Machine-learning estimates, not calculations

Crystal  Method  Remark  Work of separation [J/m²]
hexagonal LaCu₂(101̄1)/tetragonal Pb₂ZrTiO₆(100) [perovskite (110)] junction  ML-r²SCAN+rVV10  this method failed a lab check: work of separation  2.12
I-42d CaGeN2(001) on F-43m SiGe(110)  ML-r²SCAN+rVV10  -  2.05
monoclinic Ni₃Sn₄(100)/tetragonal YSi₂(103) junction  ML-r²SCAN+rVV10  -  2.38
Fm-3m CaO(100) on P63mc MgTe(11-20)  ML-r²SCAN+rVV10  -  0.52
monoclinic Ni₃Sn₄(201̄)/fcc Au(111) junction  ML-r²SCAN+rVV10  -  2.08
marcasite-type NiSb₂(010)/orthorhombic LaYO₃(110) junction  ML-r²SCAN+rVV10  this method failed a lab check: work of separation  0.81
cubic ScB₁₂(110)/tetragonal Hf₅Te₄(100) junction  ML-r²SCAN+rVV10  -  1.48
rutile IrO₂(100)/C15 NdPt₂(110) junction  ML-r²SCAN+rVV10  -  3.87
Pnma SrCaSn(100) on Pm-3m Na3OCl(100)  ML-r²SCAN+rVV10  -  1.24
L12 Ni₃Si(100)/monoclinic TaSe₃(102̄) junction  ML-r²SCAN+rVV10  -  2.36
hexagonal Sm(0001)/monoclinic NbSb₂(201̄) junction  ML-r²SCAN+rVV10  -  2.41
cubic HfPdSn(100)/TiO₂(100) [P4₂/mnm] junction  ML-r²SCAN+rVV10  -  1.51
P42/mnm RuO2(101) on Fm-3m Ni(111)  ML-r²SCAN+rVV10  -  2.57
cubic LuRh₂(100)/tetragonal CaO₂(001) junction  ML-r²SCAN+rVV10  this method failed a lab check: work of separation  3.85
cuprite Cu₂O(110)/cubic MgTe₂(110) junction  ML-r²SCAN+rVV10  -  1.47
P6/mmm ZrB2(0001) on I4/mcm CuAl2(110)  ML-r²SCAN+rVV10  -  3.71
rhombohedral AgInO₂(011̄2)/tetragonal Bi₂O₂Se(112) junction  ML-r²SCAN+rVV10  -  0.87
P4/mmm FeNi(101) on R-3m AgInO2(01-12)  ML-r²SCAN+rVV10  this method failed a lab check: work of separation  2.05
zircon-type CaCrO₄(110)/tetragonal YPO₄(110) junction  ML-r²SCAN+rVV10  -  0.93
rhombohedral Bi(0001)/monoclinic ZrTe₃(101̄) junction  ML-r²SCAN+rVV10  -  0.4
fcc Pb(100)/cubic BP(110) junction  ML-r²SCAN+rVV10  this method failed a lab check: work of separation  0.97
tetragonal CuAl₂(110)/bcc W(110) junction  ML-r²SCAN+rVV10  -  4.15
La(111)/Mg-terminated KMgF₃(001) (cubic perovskite type) stack  ML-r²SCAN+rVV10  this method failed a lab check: a work of adhesion's change between two substrates  0.62
trigonal Ni₂In₃(101̄0)/hexagonal CdS(101̄0) junction  ML-r²SCAN+rVV10  this method failed a lab check: work of separation  1.12